Estimates, from a fitted model

The accepted ML-estimated formation enthalpy of PoBr₂ is -0.34 eV/atom.